Estimated by a model fitted to DFT

At the ML-estimated r2SCAN+rVV10 level, BaSnO$_3$ (100) covered by LaNi$_2$ (110) (remark: this method failed a lab check: work of separation) shows a work of separation of 2.98 J/m².
According to ML-estimated r2SCAN+rVV10, Pm-3m FeNi3(110) on Pm-3m Ni3Ge(110) has a work of separation of 5.69 J/m².
According to ML-estimated r2SCAN+rVV10, SrNb$_2$O$_6$ (011) covered by hexagonal ZnS (10$\bar{1}$0) [4H polytype] has a work of separation of 0.83 J/m².
According to ML-estimated r2SCAN+rVV10, NdOCl (001) covered by Pt (111) (remark: this method failed a lab check: work of separation) has a work of separation of 0.55 J/m².
At the ML-estimated r2SCAN+rVV10 level, BaZnF$_4$ (010) covered by NiSi$_2$ (111) (remark: this method failed a lab check: work of separation) shows a work of separation of 0.42 J/m².
According to ML-estimated r2SCAN+rVV10, Ni$_2$Si (001) covered by PaN (111) has a work of separation of 4.09 J/m².
At the ML-estimated r2SCAN+rVV10 level, ZrSe$_3$ (101) covered by Nb (110) (remark: this method failed a lab check: work of separation) shows a work of separation of 2.9 J/m².
According to ML-estimated r2SCAN+rVV10, IrO$_2$ (100) covered by K (100) has a work of separation of 2.58 J/m².
According to ML-estimated r2SCAN+rVV10, MnPd (110) covered by Zr$_3$Te (101) has a work of separation of 2.85 J/m².
At the ML-estimated r2SCAN+rVV10 level, Rb$_2$HgO$_2$ (001) covered by TiAl (001) (remark: this method failed a lab check: work of separation) shows a work of separation of 0.29 J/m².
According to ML-estimated r2SCAN+rVV10, CsAgO (100) covered by KO (010) has a work of separation of 0.51 J/m².
At the ML-estimated r2SCAN+rVV10 level, Im-3m Ra(110) on R-3m RbLaO2(0001) (remark: this method failed a lab check: work of separation) shows a work of separation of 0.17 J/m².
At the ML-estimated r2SCAN+rVV10 level, C2/m NbTe2(20-1) on P4/nmm SnO(001) (remark: this method failed a lab check: work of separation) shows a work of separation of 0.29 J/m².
At the ML-estimated r2SCAN+rVV10 level, P63/mmc Tl(0001) on P63/mmc K3Bi(0001) (remark: this method failed a lab check: work of separation) shows a work of separation of 0.5 J/m².
At the ML-estimated r2SCAN+rVV10 level, TiC (100) covered by CoSi (100) shows a work of separation of 3.36 J/m².
According to ML-estimated r2SCAN+rVV10, AuSn (10$\bar{1}$0) covered by TaS$_2$ (0001) has a work of separation of 0.9 J/m².
According to ML-estimated r2SCAN+rVV10, As$_2$Te$_3$ (001) covered by Sb (0001) (remark: this method failed a lab check: work of separation) has a work of separation of 0.33 J/m².
At the ML-estimated r2SCAN+rVV10 level, P-3m1 Nd2O3(0001) on P63mc ZnS(0001)A shows a work of separation of 0.96 J/m².
At the ML-estimated r2SCAN+rVV10 level, Y$_2$C (0001) covered by MgAu (111) shows a work of separation of 2.42 J/m².
At the ML-estimated r2SCAN+rVV10 level, Pm-3m RbCaF3(110) on I-42d CuInTe2(110) shows a work of separation of 0.64 J/m².
At the ML-estimated r2SCAN+rVV10 level, ZnGa$_2$Te$_4$ (100) covered by AlInAs$_2$ (100) [zincblende (110)] shows a work of separation of 0.5 J/m².
At the ML-estimated r2SCAN+rVV10 level, Cmcm ScSi(111) on P63/mmc Nb2GaC(0001) shows a work of separation of 3.76 J/m².
According to ML-estimated r2SCAN+rVV10, KAuO$_2$ (010) covered by Cu$_2$ZnGeTe$_4$ (001) has a work of separation of 0.48 J/m².
According to ML-estimated r2SCAN+rVV10, Rh$_2$P (111) covered by Ta$_3$B$_2$ (111) has a work of separation of 3.9 J/m².
According to ML-estimated r2SCAN+rVV10, Ir(111) on B-ended MgB2(0001) (aluminium diboride structure) (remark: this method has passed no lab check, and failed one on pairs that react) has a work of separation of 4.92 J/m².
According to ML-estimated r2SCAN+rVV10, I4/mmm WSi2(110) on Pm-3m AuZn(111) has a work of separation of 2.72 J/m².
At the ML-estimated r2SCAN+rVV10 level, NaHoS$_2$ (10$\bar{1}$1) covered by AgScO$_2$ (01$\bar{1}$2) shows a work of separation of 0.98 J/m².
At the ML-estimated r2SCAN+rVV10 level, tetragonal BaTiO$_3$ (110) covered by Bi$_2$Al$_4$O$_9$ (010) shows a work of separation of 0.64 J/m².
According to ML-estimated r2SCAN+rVV10, Mg$_2$Si (110) covered by LaPt$_2$ (110) (remark: this method failed a lab check: work of separation) has a work of separation of 2.32 J/m².
According to ML-estimated r2SCAN+rVV10, Rh (001) deposited on CoO-terminated PtCoO$_2$ (01$\bar{1}$1) (remark: this method has passed no lab check, and failed one on pairs that react) has a work of separation of 2.98 J/m².
According to ML-estimated r2SCAN+rVV10, Mo$_3$Si (111) covered by fcc Co (110) has a work of separation of 4.89 J/m².
According to ML-estimated r2SCAN+rVV10, P-3m1 CaCd2As2(0001) on P-3m1 Tm2O2S(0001) has a work of separation of 0.72 J/m².